Neural-network predictions for materials that may not exist (not first-principles results):

[ML-r²SCAN+rVV10 shifted to the HSE06 gap] NaZr₂SbCl₉F₈ in Immm: Abbe number = 12.0
[ML-r²SCAN shifted to the HSE06 gap] LuScO₃ in Pnma: predicted energy difference ΔE (absorption onset minus band gap) = 0.135 eV
[ML-r²SCAN shifted to the HSE06 gap] CeCr₂CuAs₂O₁₁ in C2/m: long-wavelength birefringence = 0.151
[ML-r2SCAN] Fr3(NH3)4F3 in I-43d: max. longitudinal piezo coefficient d = 2.7 pC/N
[ML-r2SCAN] ScIr₂Pt in P4/mmm, (111) slab: directionally averaged tensile surface stress = 2.50 N/m
[ML-r2SCAN] UGa₂Sn in Pnma: D_calc = 9.3 g cm⁻³
[ML-r²SCAN+U] NiMnWO₆ in P3̄1c, temperature: 300 K: c-axis lattice thermal conductivity = 6.8 W/(m·K)
[ML-r2SCAN] CsAg₂Cl₃ in Cmcm: r²SCAN energy gap without spin-orbit interaction = 2.53 eV
[ML-r2SCAN] La₃Mg₂Au₃Tl in Amm2: R_min at the reflectivity dip = 50.9 %
[ML-r²SCAN shifted to the HSE06 gap] BaMnSiAgBiF₁₂ in P4₂nm: threshold energy for direct absorption of 10 per micrometer = 6.33 eV
[ML-r²SCAN+rVV10] Al6Zn3GeSe3S11 in P1: elastic constant C12 = 30 GPa
[ML-r²SCAN+rVV10] Ca₃GeO in C2/c: magnetic moment per atom = 0.000 Bohr magnetons per atom
[ML-r²SCAN+rVV10] P4/nmm InBi(001) on F-43m AlSb(100): potential step due to the interface dipole = -0.49 eV
[ML-r²SCAN+U] CaBi2GaO6 in R3: vibrational Helmholtz free energy at 600 K = -88 meV/atom
[ML-r2SCAN] Tl₂ZnB₂O₅ in C2/c: average longitudinal optical (LO) phonon energy = 32.6 meV
[ML-r2SCAN] Ni7Zn in Fm-3m: spectral reflectance R(λ) at 650 nm = 68.6 %